# Machine-learning estimates for real and hypothetical materials

crystal; theory; remark; electron barrier [eV]
MoSi2(110)–single-layer PtS2 interface; ML-r2SCAN+rVV10 with HSE06 band edges; this method failed a lab check; 1.01